# Machine-learning estimates

formula & method & remark & n-SBH [eV] \\
\hline
VAu2 on AlGaSb2(001) & ML-r²SCAN with HSE06 band edges & this method failed a lab check & 0.55 \\
Ni$_4$B$_3$/ZnO (10$\bar{1}$0) Schottky contact & ML-r²SCAN with HSE06 band edges & this method failed a lab check & -0.08 \\
YGa$_2$/ZnO (10$\bar{1}$0) Schottky contact & ML-r²SCAN with HSE06 band edges & this method failed a lab check & -0.37 \\
PtSn$_2$/CdSe (0001) Schottky contact & ML-r²SCAN with HSE06 band edges & this method failed a lab check & -0.02 \\
ScPt3 on InAs(001) & ML-r²SCAN with HSE06 band edges & this method failed a lab check & -0.38 \\
ScCu on H-terminated diamond(001) & ML-r²SCAN with HSE06 band edges & this method failed a lab check & 4.23 \\
ScIn3 on AlGaSb2(110) & ML-r²SCAN with HSE06 band edges & this method failed a lab check & 0.33 \\
Cu2Sb on 3C-SiC(110) & ML-r²SCAN with HSE06 band edges & this method failed a lab check & 0.55 \\
NbPd$_3$/6H-SiC (0001) Schottky contact & ML-r²SCAN with HSE06 band edges & this method failed a lab check & 1.41 \\
La/ZnO (0001) Schottky contact & ML-r²SCAN with HSE06 band edges & this method failed a lab check & -0.10 \\
MoRh$_3$/4H-SiC (000$\bar{1}$) Schottky contact & ML-r²SCAN with HSE06 band edges & this method failed a lab check & 1.22 \\
Ni$_2$Ge/AlGaN$_2$ (0001) Schottky contact & ML-r²SCAN with HSE06 band edges & this method failed a lab check & 1.90 \\